Estimated by a model fitted to DFT

ML-predicted r²SCAN+rVV10 predicts that cubic ZrMo<sub>2</sub>(111) on rhombohedral Ba<sub>3</sub>P<sub>2</sub>O<sub>8</sub>(0001) (remark: this method failed a lab check: work of separation) has a work of separation of 1.3 J/m².